Surrogate-model predictions

{"formula": "Al(001) on NbB(111) (CrB structure)", "xc": "estimated r2SCAN+rVV10", "remark": "this method has passed no lab check, and failed one on pairs that react", "W_sep [J m-2]": 3.49}
{"formula": "Mo(110)/YPO₄(100)", "xc": "estimated r2SCAN+rVV10", "remark": "this method failed a lab check: a work of adhesion's change between two substrates", "W_sep [J m-2]": 1.08}